Compound  Space group  Method  Remark  Result
BaSnO₃/NaSbO₃ heterostructure (substrate: PbHf₀.₅Ge₀.₅O₃(001))  -  an ML model of a dielectric-dependent hybrid + SOC  this method failed a lab check  electron barrier from BaSnO₃ into NaSbO₃ -0.82 eV
Ga₂BiSbAs₂Se₅  P1̄  ML-HSE06+D3  -  predicted band gap 1.35 eV